Output of a DFT surrogate for real and hypothetical materials (not first-principles results)

Calculations on beryllium-site iron in Sr2BeO3 (Imm2) with ML-r²SCAN with HSE06 band edges (remark: further charges may be stable) yield a transition level above valence band (0/-1) of 4.08 eV.
With ML-r²SCAN with HSE06 band edges, we obtain for zinc-site calcium in ordered Mg0.2Zn0.8S (P3m1) (remark: further charges may be stable) a transition level above valence band (0/-1) of 3.79 eV.
With ML-HSE06 hybrid DFT, we obtain for nitrogen-site oxygen in BN (P63/mmc) (remark: further charges may be stable) a transition level above valence band (0/-1) of 5.28 eV.
With ML-HSE06 hybrid DFT, we obtain for antimony-site oxygen in ZrRhSb (F-43m) (remark: further charges may be stable) a transition level above valence band (0/-1) of 0.61 eV.
With ML-HSE06 hybrid DFT, we obtain for Br on O's site in BaIn2O4 (P21/m) (remark: further charges may be stable) a transition level above valence band (0/-1) of 3.74 eV.
Calculations on sulfur-site arsenic in Ge6Te3SeS2 (C2/c) with ML-r²SCAN+rVV10 with HSE06 band edges (remark: further charges may be stable) yield a transition level above valence band (0/-1) of 0.00 eV.
Calculations on selenium-site bismuth in Tb3CuSiSe7 (P63) with ML-DD-RSH-CAM (remark: further charges may be stable; 4f levels left out) yield a transition level above valence band (0/-1) of 1.29 eV.
Calculations on tellurium-site nitrogen in Zn3BeTe4 (I-42m) with ML-HSE06 hybrid DFT (remark: further charges may be stable) yield a transition level above valence band (0/-1) of 0.08 eV.